At the ML-r2SCAN level, Ta4V3Cr9Ni14Ru6 in C2/m shows a width of the energy range where the principal components of Re ε differ in sign of 0.000 eV.